Estimates for ideal, clean interfaces

Q: What does surrogate r2SCAN+rVV10 give for P63/mcm Hf5Si3(10-11) on R-3m RbTbS2(10-14) (remark: this method failed a lab check: work of separation)?
A: The work of separation is 1.5 J/m².

Q: What does surrogate r2SCAN+rVV10 give for I4/mcm CoSn2 (100) grown on Pm-3m ThTe (110)?
A: The work of separation is 1.68 J/m².

Task: estimate the surrogate r2SCAN+rVV10 result for Pnma Cr3C (010) grown on P-3m1 Er2O2Se (0001) (remark: this method failed a lab check: work of separation).
Answer: work of separation 2.59 J/m²

Q: What does surrogate r2SCAN+rVV10 give for Fm-3m Rb2Se(110) on P41212 SiO2(100)?
A: The work of separation is 1.6 J/m².

Q: What does surrogate r2SCAN+rVV10 give for P-43m Cu3NbS4 (100) grown on I-42m Cu2HgGeS4 (001)?
A: The work of separation is 0.98 J/m².

Q: What does surrogate r2SCAN+rVV10 give for P2_12_12_1 KAs (001) grown on P4/nmm PbClF (001)?
A: The work of separation is 0.31 J/m².

Task: estimate the surrogate r2SCAN+rVV10 result for Fm-3m RbBr(110) on F-43m GaSb(110).
Answer: work of separation 0.23 J/m²

Task: estimate the surrogate r2SCAN+rVV10 result for Cmcm TaB (001) grown on F-43m CdS (110) (remark: this method failed a lab check: work of separation).
Answer: work of separation 1.86 J/m²

Task: estimate the surrogate r2SCAN+rVV10 result for Pm-3m TaIr3 (100) grown on Pnma SrRuO3 (010).
Answer: work of separation 5.06 J/m²

Q: What does surrogate r2SCAN+rVV10 give for Pm-3n V3Sb (111) grown on Pm-3n Mo3Ge (100)?
A: The work of separation is 4.77 J/m².

Q: What does surrogate r2SCAN+rVV10 give for Pnma PtGe (001) grown on P-3m1 SrMg2N2 (0001) (remark: this method failed a lab check: work of separation)?
A: The work of separation is 1.69 J/m².

Task: estimate the surrogate r2SCAN+rVV10 result for Im-3m Mo (100) grown on I4/mcm Mo5Ge3 (100).
Answer: work of separation 3.72 J/m²

Q: What does surrogate r2SCAN+rVV10 give for P-42_1c Pd4S (001) grown on Pm-3m HoHg (100)?
A: The work of separation is 4.44 J/m².

Q: What does surrogate r2SCAN+rVV10 give for Pm-3m LaZn (100) grown on Pna2_1 MgGeN2 (010) (remark: this method failed a lab check: work of separation)?
A: The work of separation is 2.82 J/m².

Q: What does surrogate r2SCAN+rVV10 give for Pm-3m TaIr3 (111) grown on Fm-3m HfC (100)?
A: The work of separation is 3.24 J/m².

Q: What does surrogate r2SCAN+rVV10 give for Pm-3m TmTl (100) grown on Pm-3n V3Si (100)?
A: The work of separation is 3.07 J/m².

Q: What does surrogate r2SCAN+rVV10 give for Fm-3m TiN (100) grown on Pm-3m TiRe (111)?
A: The work of separation is 3.51 J/m².

Task: estimate the surrogate r2SCAN+rVV10 result for Pm-3m ZrIr3 (100) grown on P-3m1 CaMg2Bi2 (0001) (remark: this method failed a lab check: work of separation).
Answer: work of separation 2.9 J/m²

Q: What does surrogate r2SCAN+rVV10 give for Pa-3 CuS2(110) on I4/mcm Co2B(101)?
A: The work of separation is 2.53 J/m².

Q: What does surrogate r2SCAN+rVV10 give for Pnma Pt2Ge3 (100) grown on I4_1/amd YVO4 (100) (remark: this method failed a lab check: work of separation)?
A: The work of separation is 0.89 J/m².

Task: estimate the surrogate r2SCAN+rVV10 result for Pn-3m Ag2O (100) grown on F-43m YPtSb (110).
Answer: work of separation 2.89 J/m²

Task: estimate the surrogate r2SCAN+rVV10 result for I4/mcm Ir3Si (001) grown on Pm-3m BaSnO3 (100) (remark: this method failed a lab check: work of separation).
Answer: work of separation 2.1 J/m²

Q: What does surrogate r2SCAN+rVV10 give for P4/nmm CaHI (001) grown on I-42d CuPN2 (101)?
A: The work of separation is 0.44 J/m².

Q: What does surrogate r2SCAN+rVV10 give for C2/c Li3TaO4 (001) grown on I4_1/amd ThCl4 (001)?
A: The work of separation is 0.7 J/m².